{"compound": "La2Cu4Ge3Ag", "space_group": "R-3m, no. 166", "method": "ML-r²SCAN", "plasmonic quality −ε1/ε2 at 633 nm": 0.07}